## Mg2Au5Ge (space group Cmmm), (2 0 1) surface plane
ML-r2SCAN meta-GGA results
vacuum work function: 4.5 eV

## La6PtSb2 (space group P-62m), (11-21) surface plane
ML-r²SCAN+rVV10 results
vacuum work function: 3.0 eV